According to ML-HSE, the (210) surface of Na3PO4 (space group Pnma) (from the bulk band edges) has an ionisation energy of 6.13 eV.

At the ML-r²SCAN with HSE06 band edges level, a ScAs/Si(111) Schottky contact, with Al segregated at the interface (remark: this method failed a lab check) shows a Schottky barrier height for electrons of 0.44 eV.

At the ML-r²SCAN+rVV10 level, the (10-14) face of YGdO2Se (space group P3m1) shows an ionisation energy of 4.91 eV.

At the ML-GW (G0W0 from r²SCAN) level, BaAg4O8 (space group R-3m) shows an estimated E_gap of 0.94 eV.

According to ML-r²SCAN with hybrid band edges, amorphous Si0.6Ge0.4O2 on 4H-SiC (remark: a learned potential made the glass; this method failed a lab check) has a barrier height for electrons going from 4H-SiC to Si0.6Ge0.4O2 of 1.66 eV.

At the ML-r²SCAN+rVV10 level, amorphous Y-Hf-Al-Mg-O (cation ratio Y:Hf:Al:Mg = 42:32:19:7) (remark: a learned potential made the glass) shows a mass density ρ_m of 6.30 g/cm3.

According to ML-r²SCAN, GdIn2WN5 (space group P4mm) has a high-frequency dielectric constant of 6.94.

At the ML-r²SCAN+rVV10 level, the (0001) face of BaGe2TeSe2 (space group P-3m1) shows a surface energy σ of 0.33 J/m².

According to ML-r²SCAN, VSr2KO5 (space group I4/mcm) has a B_0 of 70 GPa.

At the ML-r²SCAN+rVV10 level, TaAs(001) on BaNiF6(11-20) (remark: this method failed a lab check) shows a work of separation W_sep of 4.71 J/m².

According to ML-r²SCAN, a Nb3Pt/CdSe(0001) Schottky contact has an interfacial energy of 0.55 J/m².

According to ML-r²SCAN+rVV10, thiourea phase I (CH4N2S) (remark: without LO-TO splitting) has a highest Γ-point phonon frequency of 3684 1/cm.